# Surrogate-model predictions (not simulated directly)

Crystal, Space group, System, Theory, Remark, Result
Nb2CS2–1L GeS interface, -, -, ML-r²SCAN+rVV10, -, unrelaxed interfacial cleavage energy 0.35 J m⁻²
rhombohedral potassium hafnium zirconium carbide (KHf4Zr2C7), "R-3m, no. 166", -, ML-r2SCAN, -, ΔE_f -0.67 eV atom⁻¹
RuAl (110)–1L PtTe2 interface, -, -, ML-r²SCAN+rVV10, -, unrelaxed interfacial cleavage energy 1.86 J m⁻²
tetragonal yttrium molybdenum nitride (YMoN), "P4/nmm, no. 129", "neutral N vacancy, N-rich limit", ML-r2SCAN, -, ΔE_f 3.82 eV
La4Ga2Ag6Te2I11, P42/mnm, -, ML-HSE06, -, estimated energy band gap 0.04 eV
a-Ca46Zr39Mo15 (at.%), -, -, ML-r2SCAN, a learned potential made the glass; the modulus is about 15% above a fully relaxed glass's, Young's modulus 29.6 GPa
cubic IrSn3 intermetallic, "Pm-3m, no. 221", -, ML-r²SCAN+rVV10, -, G 32.5 GPa
monoclinic ScHf3(CN2)3N3, "P21, no. 4", -, ML-r²SCAN+rVV10, -, ΔE_f -1.15 eV atom⁻¹